Compound, Functional, Remark, Result
"AlSb0.8125As0.1875/InSb0.375P0.625 heterojunction, pseudomorphic on InP(001)", ML-HSE06 with spin–orbit coupling, this method failed a lab check, conduction band offset ΔEc (positive if lower in the first layer) -0.61 eV
amorphous Si65Al22Y13 oxide, ML-r2SCAN+rVV10, a learned potential made the glass, mass density (ρ) 2.79 g/cc
In0.875Ga0.125As0.875P0.125/In0.9375Al0.0625P on InP(001), ML-HSE06 with spin–orbit coupling, this method failed a lab check, conduction band offset ΔEc (positive if lower in the first layer) 0.48 eV
"KSb0.5Ta0.5O3/PbZrO3 heterojunction, pseudomorphic on LaScO3(001)", an ML model of a dielectric-dependent hybrid with spin–orbit coupling, this method failed a lab check, valence band offset ΔEv (positive if lower in the second layer) -1.21 eV